Estimates from a network trained on simulations for materials that may not exist:

[ML-r2SCAN with HSE06 band edges] PtSi/GaN(10-10) metal-semiconductor junction (remark: this method failed a lab check): n-type Schottky barrier height = 0.78 eV
[ML-r2SCAN with HSE06 band edges] ScCu on diamond(110) (remark: this method failed a lab check): n-type Schottky barrier height = 4.38 eV